Machine-learning estimates, not calculations

Task: estimate the ML-HSE06 result for the Nb-on-Be substitution and a single Ti atom replacing Be on neighbouring sites in wurtzite BeO [P63mc].
Answer: binding energy of the complex formed via Nb_Be(0) + Ti_Be(0) → Nb_Be–Ti_Be(0) 1.42 eV

Q: What does estimated HSE06 give for a complex of Nb replacing a B atom and a Re_B substitution in cubic BAs (remark: shallow levels aren't counted)?
A: The transition level for +2/+1 relative to the VBM is 0.73 eV.

Q: What does ML-estimated HSE06 give for Sr substituting for Zr paired with Zn in place of one Zr atom in monoclinic ZrO2?
A: The binding energy with pair and constituents neutral is 1.42 eV.

Task: estimate the estimated HSE06 result for one Sr atom in place of a host Zr atom directly beside the V_Zr defect in HfZrO4 [Pc] (an ordered alloy).
Answer: binding energy (positive if they attract) (Sr_Zr(-2) + v_Zr(-4) → Sr_Zr–v_Zr(-6)) -0.68 eV

Task: estimate the estimated HSE06 result for a complex of the Ge_La substitutional defect and N substituting for O at nearest-neighbour separation in hexagonal La2O3 (remark: shallow levels aren't counted).
Answer: depth of the +3/0 level below the CBM 3.23 eV

Task: estimate the estimated HSE06 result for interstitial Na diffusion in MgO [Fm-3m] (rock-salt, charge +1).
Answer: migration energy 1.27 eV

Q: What does ML-HSE06 give for the first-neighbour pair formed by substitutional Be on the Ga site and S occupying one Sb site in zinc-blende GaSb?
A: The binding energy (positive if they attract) (Fermi level at the valence band's top) is 0.33 eV.

Task: estimate the surrogate HSE06 result for a defect pair of germanium-site arsenic and germanium-site vanadium in zinc blende Si0.5Ge0.5 (an ordered alloy) (remark: shallow levels aren't counted).
Answer: Ec − ε(+2/0) 0.89 eV

Q: What does ML-predicted r2SCAN give for migration of interstitial Sb in ZnSe [F-43m] (zinc-blende, charge +1)?
A: The migration barrier is 0.62 eV.

Task: estimate the ML-predicted HSE06 result for a complex of Re in place of one Sn atom and a Ta_Sn substitution in rutile SnO2 (remark: shallow levels aren't counted).
Answer: position of the +3/+2 level above the VBM 1.9 eV

Q: What does surrogate HSE06 give for an I_F substitution beside As on the F site in fluorite CaF2 (remark: shallow levels aren't counted)?
A: The energy of the +2/+1 transition above the valence band top is 3.67 eV.

Task: estimate the ML-predicted r2SCAN result for the interstitial He atom in fcc Au.
Answer: kinetic barrier to long-range diffusion 0.18 eV